Machine-learning estimates for materials that may not exist.

When amorphous Sn79As21 oxide is calculated with ML-r²SCAN (remark: a learned potential made the glass), the ε(0) is 13.7.
When amorphous Hf51Zr28Si11Ta10 oxide is calculated with ML-r²SCAN (remark: a learned potential made the glass), the ε(0) is 18.1.